Calculated results with some random noise added

According to approximate DFT-HSE06, a V_O-Fe_Ti pair in tetragonal strontium titanate (I4/mcm) (remark: sensitive to the host's soft mode; the perfect host can distort, which the reference lacks) has a transition level above valence band (+2/+1) of 0.94 eV.
At the approximate DFT-r2SCAN level, diffusion of interstitial Pt in gallium antimonide (GaSb) (q = 0) shows a migration barrier (in all three dimensions) of 0.37 eV.
At the approximate DFT-r2SCAN level, diffusion of interstitial Cu in tungsten disulfide (WS2) (P6_3/mmc) (bulk 2H, q = +1) shows a migration barrier (within the (0 0 1) plane) of 0.51 eV.
At the approximate DFT-HSE06 level, a N_C-B_C pair in cubic diamond (carbon) shows a transition level above valence band (0/-1) of 4.64 eV.